| Crystal | Space group | Theory | States at the Fermi level [per eV per atom] |
|---|---|---|---|
| TiMnIr2B2 | P-62m, No. 189 | ML-r²SCAN | 0.32 |